crystal, symmetry, system, functional, remark, result
Ca(111)/BaO(110), -, -, ML-r2SCAN+rVV10, this method failed a lab check, work of separation (WoS) 1.24 J/m²
C6Cs2KN6Rh, P2_1/c, -, ML-r2SCANh, without LO-TO splitting, top zone-centre optical mode 2291 cm^-1
amorphous Ta57Ti25Nb18 oxide, -, -, ML-r2SCAN meta-GGA, a learned potential made the glass, ε(0) 22.0
"SrSn0.25Ti0.75O3/PbHfO3 interface, (001) orientation, at the in-plane lattice constant of CaTiO3", -, -, an ML model of a dielectric-dependent hybrid+SOC, this method failed a lab check, conduction-band edge of PbHfO3 above that of SrSn0.25Ti0.75O3 0.14 eV
AlB2La6Ru9Sr3, Fmm2, -, ML-r2SCAN+rVV10, -, bulk modulus 74 GPa
MgTiCH, P4/mmm, -, ML-PBEsol+SOC, -, bulk resistivity at room temperature 21.2 μΩ·cm
aluminum in platinum at 600 K, -, -, ML-r2SCAN meta-GGA, -, grain-boundary segregation free energy ΔG_seg -0.01 eV
Al3AsSe2, P3m1, -, ML-r2SCAN meta-GGA, -, enthalpy of formation -0.72 eV/atom
a-Bi16Ge44S19Te21, -, -, ML-r2SCAN with HSE06's shift, a learned potential made the glass; this method failed a lab check, predicted Tauc gap 0.48 eV
ZnGa2Se4, I-4, "interstitial Cu, in the growth that favours it most", ML-r2SCAN with HSE06 band edges, further charges may be stable, defect formation energy at mid-gap 0.90 eV
(110) BeO3Si surface, C222_1, -, ML-r2SCAN+rVV10, -, ionization potential 8.11 eV
C17H12O5, P2_1, -, ML-r2SCAN+rVV10, -, effective mass of a hole (m*h) 8.6 m_e